Surrogate-model predictions for materials that may not exist (not calculations)

Calculations on amorphous boron-phosphorus-nitrogen-hydrogen (15 at.% B, 15 at.% P, 35 at.% N and 35 at.% H, mass density 1.959 g cm⁻³) with ML-r2SCAN+rVV10 (remark: a learned potential made the glass) yield a Young's modulus of 85 GPa. With ML-r2SCAN+rVV10, we obtain for a-B0.903N0.097:H (7 at.% H, mass density 2.078 g cm⁻³) (remark: a learned potential made the glass) a Young's modulus of 246 GPa.